Rough figures, taken from calculations and perturbed at random

α-Al2O3, V_O-V_O complex by approximate HSE06 → energy lowering upon pairing, v_O(+2) + v_O(+2) → v_O–v_O(+4) -0.92 eV
HfZrO4 (Pc), La_Hf-Y_Hf pair, an ordered alloy by approximate HSE06 (remark: the host may rearrange around La_Hf–Y_Hf(+1)) → ε(+1/0) − E_V -0.14 eV
monoclinic HfO2 (P21/c), 1NN complex of the O vacancy with a single Al atom replacing Hf by approximate HSE06 → fixed-charge binding energy for Al_Hf(-1) + v_O(+1) → Al_Hf–v_O(0) 0.12 eV
wurtzite GaN, F substituting for N directly beside the Sn_Ga substitutional defect by approximate HSE06 → transition level below conduction band (+3/+1) 2.09 eV
sinoite (Si2N2O), F on the O site next to P at a Si site by approximate HSE06 (remark: some electrons of F_O–P_Si(-4) may be the host's own; F_O–P_Si(-4) may not be converged) → position of the -2/-4 level above the VBM 5.93 eV
diamond, As on C's site next to O on C's site by approximate HSE06 → reaction energy gain for As_C(+1) + O_C(+1) → As_C–O_C(+2) -0.33 eV
4H-SiC, N_i defect in the first coordination shell of Ti occupying one Si site by approximate HSE06 (remark: Ti_Si–N_i can rearrange into a lower defect) → +2/+1 thermodynamic level (from VBM) 0.34 eV
LaAlO3, Mo interstitial, q = +2, rhombohedral, unpaired electrons: 4 by approximate r2SCAN (remark: If the spin changes on the way, to 2 unpaired electrons, the barrier in r2SCAN could be as low as 0.89 eV; If the spin changes on the way, to 2 unpaired electrons, the barrier in HSE06 could be as low as 0.89 eV; If the spin changes on the way, to 0 unpaired electrons, the barrier in r2SCAN in the smaller cell could be as low as 1.03 eV; In r2SCAN, in the smaller cell, this record's own spin lies at only 1.24 eV at the highest saddle of the path with 0 unpaired electrons) → energy barrier for diffusion (excluding formation) (in all three dimensions) 2.1 eV
hexagonal GeO2, nearest-neighbour pair of P occupying one Ge site and the Si-on-Ge substitution by approximate HSE06 (remark: P_Ge–Si_Ge(-1) has rearranged away from the named sites; the host may rearrange around P_Ge–Si_Ge(-1)) → +1/-1 thermodynamic level (from VBM) 5.76 eV
cubic Y2O3 (Ia-3), V_O vacancy beside a Ca_Y substitution by approximate HSE06 → binding energy when E_F lies at the conduction band's bottom -0.04 eV
β-Ga2O3, Li at a site normally held by Ga in the first coordination shell of one Al atom in place of a host Ga atom by approximate HSE06 → binding energy of the complex formed via Al_Ga(0) + Li_Ga(+1) → Al_Ga–Li_Ga(+1) 0 eV
wurtzite AlN, first-neighbour pair formed by Y on the Al sublattice and an interstitial N atom by approximate HSE06 → location of ε(-1/-3) above the valence band edge 4.54 eV